# Neural-network predictions for real and hypothetical materials (not first-principles results)

Crystal & Symmetry & Case & Theory & Remark & Result \\
\hline
ZrO$_2$ with a Cd overlayer & - & - & ML-r2SCAN & a learned potential made the glass; this method failed a lab check & eWF 3.86 eV \\
Sc2B3N5 & C2 & B and Sc on each other's sites, charge: 0 & ML-r2SCAN & - & defect formation energy E$_{form}$ of a closely spaced antisite pair 3.41 eV \\
tetragonal Cu$_2$HgSiTe$_4$ (001) grown on cubic ScN (100) & - & - & ML-r2SCAN+rVV10 with HSE06 band edges & - & VBO (film − the substrate) 0.21 eV \\
Ir4Ag5 & I4/mmm & (301) surface & ML-RPBE & - & C adsorption energy (RPBE) 2.38 eV \\
TaOsS$_4$ in bilayer form & - & - & ML-r2SCAN+rVV10 & this method failed a lab check & interfacial work of separation 0.362 J m⁻² \\
Sr$_3$Ni$_2$B$_3$ (strontium nickel boride) & P-62m & (10-11) surface plane & ML-r2SCAN & - & surface formation energy 0.68 J m⁻² \\
CaVO$_2$(AsO$_4$) & P2$_1$/c & - & ML-r2SCAN & - & electronic part of the relative permittivity (ε$_{el}$) 3.76 \\
ZrO$_2$ with a crystalline Hf$_3$Ni overlayer, interfacial oxygen 4.5 nm⁻² & - & - & ML-r2SCAN & a learned potential made the glass; this method failed a lab check & eWF 3.54 eV \\
TbMoO4F & P21/c & Mo on Tb's site & ML-HSE06 & further charges may be stable; 4f levels left out & (+/0) donor level above the valence band 3.13 eV \\
Nb on ZnS(001) & - & - & ML-r2SCAN & - & interface energy -0.11 J m⁻² \\
Ti$_2$GaBiSb$_2$O$_{12}$ & C2/m & - & ML-HSE06 & - & electronic part of the relative permittivity (ε$_{el}$) 4.82 \\
C$_6$H$_4$Cl$_2$N$_2$O & C2/c & - & ML-r2SCAN+rVV10 & - & predicted band gap E$_g$ 3.17 eV \\